None of the values below was calculated or measured; each is a machine-learned estimate of what the named method would yield. Some random noise has been added.

Surrogate r²SCAN predicts the relaxed interfacial work of separation for W(110) on Ti2N(111) with nitrogen at 1/2 monolayer coverage where the two meet (remark: not checked against measurements) to be 2.9 J/m².
Based on surrogate r2SCAN+rVV10, the relaxed work of separation (cost per unit area of detaching the film, with the impurity on the more favourable face) for Cr(110) in contact with NbN(001) across an interface containing sulfur at a coverage of 0.10 ML (remark: this method has passed no lab check, and failed one on pairs that react) is estimated at about 2.18 J/m².
For the relaxed separation energy per unit area of a layer of Bi(0001) on a substrate of OsB2(110) with boron at 11.9 atoms per nm² sandwiched between them (remark: not checked against measurements), surrogate r²SCAN yields about 0.5 J/m².
Estimated bulk-to-interface segregation energy for an extra aluminum atom between lattice sites at the interface of TiAl2 on Si(110) (remark: an idealized interface) (surrogate r²SCAN): -2.4 eV.
Next is the Sc<sub>i</sub>–N<sub>i</sub> pair in 2H-tungsten(IV) sulfide (P6<sub>3</sub>/mmc, #194), where surrogate HSE puts the binding energy (positive if they attract) (between neutral defects) at about 1.4 eV.
